rhombohedral Li2FeAlSi4O12 (R3, rhombohedral) | ML-r²SCAN+U (remark: without LO-TO splitting) | highest zone-center phonon frequency 1104 cm-1
monoclinic ScBiO4 (scandium bismuth oxide) (P2_1/c, monoclinic) | ML-r²SCANh (remark: without LO-TO splitting) | highest zone-center phonon frequency 709 cm-1
triclinic Ca6Zn4Ga5As7Se7 (P-1, triclinic) | ML-r²SCAN+rVV10 (remark: without LO-TO splitting) | highest zone-center phonon frequency 292 cm-1
Ca3Sn3Bi4 (I-43d) | ML-r²SCAN+rVV10 (remark: without LO-TO splitting) | highest zone-center phonon frequency 169 cm-1
HfRuIrAl (F-43m) | ML-r2SCAN (remark: without LO-TO splitting) | highest zone-center phonon frequency 269 cm-1
monoclinic KHPO3 (P2_1/c, monoclinic) | ML-r2SCAN (remark: without LO-TO splitting) | highest zone-center phonon frequency 2789 cm-1
orthorhombic K2NbSiAgSeS5 (Fddd, orthorhombic) | ML-r2SCAN (remark: without LO-TO splitting) | highest zone-center phonon frequency 546 cm-1
tetragonal Y3Al4VB4Rh12 (I4/mmm, tetragonal) | ML-r2SCAN (remark: without LO-TO splitting) | highest zone-center phonon frequency 578 cm-1
hexagonal Sc6Al26SbPd11 (P-6m2, hexagonal) | ML-r2SCAN (remark: without LO-TO splitting) | highest zone-center phonon frequency 382 cm-1
trigonal BaMnSnF6 (barium manganese tin fluoride) (P3, trigonal) | ML-r²SCAN+U (remark: without LO-TO splitting) | highest zone-center phonon frequency 423 cm-1
monoclinic Ba3La3CuAg2S9 (C2, monoclinic) | ML-r2SCAN (remark: without LO-TO splitting) | highest zone-center phonon frequency 302 cm-1
tetragonal CaZnPF (P4/nmm, tetragonal) | ML-r2SCAN (remark: without LO-TO splitting) | highest zone-center phonon frequency 360 cm-1